Neural-network predictions for real and hypothetical materials (not calculations):

Compound & Space group & Method & Cohesive energy [eV/atom] \\
\hline
As14Ru3SeS26 & I4/mmm & ML-r2SCAN & 3.27 \\
barium scandium telluride Ba₅ScTe₆ & P4mm, #99 & ML-r²SCAN+rVV10 & 4.43 \\
As₄P₇ & C2/c, #15 & ML-r²SCAN+rVV10 & 3.31 \\
dysprosium copper germanide DyCuGe₃ & Pm, #6 & ML-r2SCAN & 4.34 \\